Mg3Cd2PCl7 (P-42m) / ML-DFT-r2SCAN / hole effective mass mh* 1.84 m0
monoclinic Pb3Te2Cl2 (C2/m) / ML-r²SCAN+rVV10 / hole effective mass mh* 0.33 m0
triclinic C9H10ClCuNO3As (P-1) / ML-r²SCAN+rVV10 / hole effective mass mh* 15.7 m0
orthorhombic Ce2SiO4Te (Pbcm) / ML-r²SCAN+U / hole effective mass mh* 3.2 m0
triclinic C18H16Cl2N4O2La2 (P-1) / ML-r²SCAN+rVV10 / hole effective mass mh* 7.0 m0
triclinic ordered CdSiSbAs0.5P0.5 (P-1) / ML-DFT-r2SCAN / hole effective mass mh* 0.291 m0
SrMnB2O5 (P21/c) / ML-r²SCAN+U / hole effective mass mh* 16.9 m0
orthorhombic CsMgCoH6 (Imma) / ML-DFT-r2SCAN / hole effective mass mh* 18.1 m0
orthorhombic ScRuNOF6 (Imm2) / ML-DFT-r2SCAN / hole effective mass mh* 23.2 m0
trigonal ordered Ga0.5Al0.5Te0.5S0.5 (P3m1) / ML-DFT-r2SCAN / hole effective mass mh* 0.45 m0
Sr2Mg2CuAs3 (P63/mmc) / ML-r²SCAN+rVV10 / hole effective mass mh* 0.41 m0
monoclinic K3Ra2AuO6 (C2/m) / ML-DFT-r2SCAN / hole effective mass mh* 3.7 m0